Surrogate-model predictions

Calculations on LaOCl(001) with an Os(0001) overlayer with surrogate r2SCAN+rVV10 (remark: this method failed a lab check: a work of adhesion's change between two substrates) yield a work of separation of 0.7 J/m².
With surrogate r2SCAN+rVV10, we obtain for the hexagonal Co(10-10)/rhombohedral LaSb5O12(10-14) interface (remark: this method failed a lab check: work of separation) a work of separation of 1.8 J/m².
Calculations on the hexagonal Dy(0001)/hexagonal Zn(0001) interface with surrogate r2SCAN+rVV10 yield a work of separation of 2.2 J/m².
With surrogate r2SCAN+rVV10, we obtain for Pm-3m BaSnO3(110) on P42/mnm GeO2(110) a work of separation of 1 J/m².
With surrogate r2SCAN+rVV10, we obtain for the cubic TiPtSn(110)/cubic BN(110) interface a work of separation of 1.4 J/m².
Calculations on P-3m1 Ta2C(10-10) on Cmcm Y3Ge4(001) with surrogate r2SCAN+rVV10 yield a work of separation of 3.4 J/m².
Calculations on IrSi(011) with an AgMg(110) overlayer with surrogate r2SCAN+rVV10 (remark: this method has passed no lab check, and failed one on pairs that react) yield a work of separation of 2.5 J/m².
With surrogate r2SCAN+rVV10, we obtain for the tetragonal Mo3B2(110)/cubic AlP(110) interface (remark: this method failed a lab check: work of separation) a work of separation of 3.1 J/m².
Calculations on YTaO4(−111) with a Zn(0001) overlayer with surrogate r2SCAN+rVV10 (remark: this method failed a lab check: a work of adhesion's change between two substrates) yield a work of separation of 0.5 J/m².
Calculations on the orthorhombic CoB(110)/orthorhombic Al2TiO5(010) interface with surrogate r2SCAN+rVV10 (remark: this method failed a lab check: work of separation) yield a work of separation of 1.4 J/m².
Calculations on the cubic Ge(111)/rhombohedral KDyS2(0001) interface with surrogate r2SCAN+rVV10 yield a work of separation of 0.3 J/m².
With surrogate r2SCAN+rVV10, we obtain for Pmn21 WTe2(001) on R3m Sb2TeSe2(0001) (remark: this method failed a lab check: work of separation) a work of separation of 0.3 J/m².
With surrogate r2SCAN+rVV10, we obtain for the hexagonal NbSe2(0001)/A15 W(100) interface a work of separation of 2.3 J/m².
With surrogate r2SCAN+rVV10, we obtain for the cubic LaB6(111)/cubic Laves phase NdMg2(111) interface a work of separation of 2.2 J/m².
With surrogate r2SCAN+rVV10, we obtain for the α-W(110)/orthorhombic MgB4(100) interface (remark: this method failed a lab check: work of separation) a work of separation of 3.1 J/m².
Calculations on the CsCl-type TiTc(111)/D88 Ti5Si3(0001) interface with surrogate r2SCAN+rVV10 yield a work of separation of 5.4 J/m².
Calculations on the pyrite CuS2(110)/tetragonal Sn(100) interface with surrogate r2SCAN+rVV10 yield a work of separation of 0.9 J/m².
With surrogate r2SCAN+rVV10, we obtain for P63/mmc Nb2GaC(0001) on R-3m CaCN2(01-12) (remark: this method failed a lab check: work of separation) a work of separation of 1.4 J/m².
With surrogate r2SCAN+rVV10, we obtain for BeO(10−10) with a Pt3Sn(111) overlayer (remark: this method failed a lab check: a work of adhesion's change between two substrates) a work of separation of 0.6 J/m².
With surrogate r2SCAN+rVV10, we obtain for C-ended W2C(110) with a La(111) overlayer (remark: this method has passed no lab check, and failed one on pairs that react) a work of separation of 3.4 J/m².
With surrogate r2SCAN+rVV10, we obtain for the monoclinic Ni5Ge3(100)/CrB-type NiB(010) interface a work of separation of 3.5 J/m².
With surrogate r2SCAN+rVV10, we obtain for the cubic Sc3InN(111)/cubic LaRh2(110) interface a work of separation of 3.5 J/m².
Calculations on C2/m TaSb2(10-1) on Im-3m Cr(111) with surrogate r2SCAN+rVV10 yield a work of separation of 2.8 J/m².
With surrogate r2SCAN+rVV10, we obtain for the hexagonal Hf(0001)/rhombohedral PtTe(0001) interface a work of separation of 2.3 J/m².